ML estimates for known or invented materials

| compound | functional | remark | result |
|---|---|---|---|
| interface of NaTaxSb1−xO3 (x = 0.5) with Sr0.5Pb0.5Zr0.5Hf0.5O3 on KTaO3(001) | an ML model of a dielectric-dependent hybrid + spin-orbit coupling | this method failed a lab check | valence-band edge of NaTa0.5Sb0.5O3 above that of Sr0.5Pb0.5Zr0.5Hf0.5O3 -1.29 eV |
| β-AlIn0.25Ga0.75O3/β-AlIn0.5Ga0.5O3 on β-Al0.75Ga1.25O3(−201) | an ML model of a dielectric-dependent hybrid + spin-orbit coupling | this method failed a lab check | valence-band edge of β-AlIn0.25Ga0.75O3 above that of β-AlIn0.5Ga0.5O3 -0.31 eV |
| interface of LaGaO3 with CaSnO3 on NaTa0.5Sb0.5O3(001) | an ML model of a dielectric-dependent hybrid + spin-orbit coupling | this method failed a lab check | valence-band edge of LaGaO3 above that of CaSnO3 0.73 eV |
| interface of PbTiO3 with BaxSr1−xTiO3 (x = 0.5) on La0.5Bi0.5Al0.5Sc0.5O3(001) | an ML model of a dielectric-dependent hybrid + spin-orbit coupling | this method failed a lab check | valence-band edge of PbTiO3 above that of Ba0.5Sr0.5TiO3 0.97 eV |